LiCo(SCN)4 (P2/m) was studied in ML-r2SCAN+rVV10, where its estimated band gap Eg equals 0.7 eV.